Machine-learning estimates, not calculations

Q: What does ML-predicted HSE06 give for an extra, interstitial Cr atom beside Ba replacing a Hf atom in monoclinic HfO2 (remark: shallow levels aren't counted)?
A: The CBM-referenced depth of ε(+2/+1) is 4.12 eV.

Task: estimate the ML-predicted HSE06 result for the P_Ga-O_i complex in beta-Ga2O3 [C2/m] (remark: shallow levels aren't counted).
Answer: transition level below conduction band (+2/0) 1.94 eV